Estimates, from a fitted model

# ML-estimated work function φ [eV]; ML-estimated rigidity modulus [GPa]; ML-estimated hardness [GPa]; ML-estimated energy of formation [eV per atom]
Ni2PtO4 is 5.8 73 8.3 -1.0
BCu2H4LiS3Sb is 4.7 18.4 2.73 -0.36
P3Pb2S2 is 4.4 18.9 1.52 -0.30
Zn1.36Sn0.64N2 is 4.7 73 8.8 -0.14
SrS2Pb is 4.0 29.6 1.62 -1.5
CaP6 is 4.4 25.9 4.48 -0.40
W6TlSe8 is 4.9 21.6 3.27 -0.44
ScSbTeSe2 is 5.2 20.8 1.24 -0.9
InS3 is 5.1 16.0 2.07 -0.52
AgBaSF is 4.6 28.0 1.55 -2.2
Cs3N (Fm-3m) is 1.8 4.20 0.68 -0.09
La0.71Lu0.29Al6 is 3.8 45.7 4.22 -0.28
Cs2TlPb2Cl7 is 4.5 7.9 0.445 -1.6
Be3Na4O5 is 3.5 41.6 4.24 -2.4
NdSe6 is 4.7 14.2 1.31 -0.75
Nd2S (R-3m) is 2.9 30.8 2.08 -1.5